{"formula": "(110)-oriented NaPdPS4 surface", "sg": "I4/mcm, #140", "xc": "ML-r²SCAN", "valence band maximum below the vacuum level [eV]": 4.97}